Machine-learning estimates, not calculations

When orthorhombic LaRh(010) with a cubic Laves phase LuIr₂(110) overlayer is calculated with surrogate r²SCAN+rVV10, the ideal work of separation is 3.2 J/m². When cubic aluminum arsenide (111)B with a trigonal nickel ditelluride (0001) overlayer is calculated with surrogate r²SCAN+rVV10 (remark: this method failed a lab check: work of separation), the ideal work of separation is 0.8 J/m². When P-3m1 La2O2S(0001) on P63/mmc MoS2(0001) is calculated with surrogate r²SCAN+rVV10, the ideal work of separation is 0.4 J/m². We ran surrogate r²SCAN+rVV10 on rhombohedral sodium lutetium sulfide (0001) with a hexagonal CaIn₂P₂(0001) overlayer and found that its ideal work of separation is 0.5 J/m². We ran surrogate r²SCAN+rVV10 on orthorhombic yttrium orthoaluminate (100) with a cubic YIr₂(110) overlayer (remark: this method failed a lab check: work of separation) and found that its ideal work of separation is 2.1 J/m². When α-SeO₂(100) with a cubic cobalt disilicide (111) overlayer is calculated with surrogate r²SCAN+rVV10 (remark: this method failed a lab check: work of separation), the ideal work of separation is 0.9 J/m². When β-ThCl₄(101) with a tetragonal Cu₂HgSiTe₄(110) overlayer is calculated with surrogate r²SCAN+rVV10, the ideal work of separation is 0.3 J/m². When Pm-3n V3Si(111) on Pnma Ca3SiO(110) is calculated with surrogate r²SCAN+rVV10 (remark: this method failed a lab check: work of separation), the ideal work of separation is 1.9 J/m². We ran surrogate r²SCAN+rVV10 on orthorhombic Ag₃Sn(100) with an orthorhombic hafnium pentatelluride (021) overlayer and found that its ideal work of separation is 0.7 J/m². We ran surrogate r²SCAN+rVV10 on cuprite cuprous oxide (110) with a cubic zirconia(110) overlayer and found that its ideal work of separation is 1.5 J/m². When face-centered cubic palladium(111) with a body-centered cubic tantalum(110) overlayer is calculated with surrogate r²SCAN+rVV10, the ideal work of separation is 5.5 J/m². When hexagonal niobium nitride (101̄1) with a hexagonal YGa₂(101̄1) overlayer is calculated with surrogate r²SCAN+rVV10, the ideal work of separation is 3.1 J/m².